ML-r2SCAN+rVV10 gives amorphous Te19.6Al9.8Si5.6O65 (remark: a learned potential made the glass) a density of 4.46 g/cm³.

ML-r2SCAN+rVV10 predicts that amorphous Al–Ta–Hf–O–N (19.6 at.% Al, 12.5 at.% Ta, 7.1 at.% Hf, 32.8 at.% O and 28 at.% N) (remark: a learned potential made the glass) has a density of 6.91 g/cm³.

ML-r2SCAN meta-GGA predicts that amorphous NbFe (atomic ratio Nb:Fe = 53:47) (remark: a learned potential made the glass) has a density of 8.24 g/cm³.

ML-r2SCAN meta-GGA gives amorphous CoNiB (atomic ratio Co:Ni:B = 67:14:19) (remark: a learned potential made the glass) a density of 8.43 g/cm³.

ML-r2SCAN+rVV10 gives amorphous Zr23.1Al7.5Ta3.4O66 (remark: a learned potential made the glass) a density of 5.45 g/cm³.

ML-r2SCAN meta-GGA predicts that amorphous FeIrSiB (atomic ratio Fe:Ir:Si:B = 32:24:17:27) (remark: a learned potential made the glass) has a density of 10.30 g/cm³.

ML-r2SCAN meta-GGA predicts that amorphous FePbZr (atomic ratio Fe:Pb:Zr = 80:12:8) (remark: a learned potential made the glass) has a density of 8.27 g/cm³.

ML-r2SCAN+rVV10 predicts that amorphous Hf24.3Ge9O66.7 (remark: a learned potential made the glass) has a density of 8.03 g/cm³.

ML-r2SCAN+rVV10 gives amorphous Nb21.6Sr9Al2.7O66.8 (remark: a learned potential made the glass) a density of 4.45 g/cm³.

ML-r2SCAN+rVV10 predicts that amorphous Zr29.6Ba5.6O64.8 (remark: a learned potential made the glass) has a density of 5.39 g/cm³.

ML-r2SCAN+rVV10 predicts that amorphous Ge40Hf25Cu24Ti11 oxide (remark: a learned potential made the glass) has a density of 5.89 g/cm³.

ML-r2SCAN+rVV10 predicts that amorphous Al–Ge–Y–O–N (15.2 at.% Al, 13.1 at.% Ge, 12.7 at.% Y, 40.7 at.% O and 18.3 at.% N) (remark: a learned potential made the glass) has a density of 4.40 g/cm³.